Approximate values from a learned model for possibly hypothetical materials:

[ML-r2SCAN meta-GGA] monoclinic V2Y5BeLiN8 (P2/m, No. 10): bulk modulus = 167 GPa
[an ML model of a dielectric-dependent hybrid + spin-orbit coupling] La0.5Y0.5Al0.25Sc0.75O3/BiScO3 on PbTiO3(001) (remark: this method failed a lab check): hole barrier from the first layer into the second = -1.0 eV
[ML-r2SCAN+rVV10] monoclinic UBaCsAs2Se2F13 (P21/m, No. 11): bulk modulus = 27 GPa
[ML-r2SCAN meta-GGA] orthorhombic Ba5P4 (Cmce, No. 64): bulk modulus = 37 GPa
[ML-r2SCAN meta-GGA] amorphous Al48Ba21Na17Si14 oxynitride with 50% N (remark: a learned potential made the glass): static dielectric constant = 11
[ML-r2SCAN meta-GGA] monoclinic Nb6C5(1 0 -1) (C2/m, No. 12): surface energy = 2.0 J/m²
[ML-HSE06 hybrid DFT] triclinic N19H38O7 (P1, No. 1): predicted band gap = 3.0 eV
[ML-r2SCAN+rVV10] tetragonal diplatinum silicide (112)/NaCl-type indium monotelluride (100) stack (remark: this method failed a lab check): work of separation = 1.4 J/m²